According to ML-r2SCAN+rVV10, amorphous Fe53Hf20La14Si13 oxide (remark: a learned potential made the glass) has a Young's modulus of 97 GPa.
According to ML-r2SCAN+rVV10, amorphous C74Al16N10 at 2.751 g/cm³ (remark: a learned potential made the glass) has a Young's modulus of 347 GPa.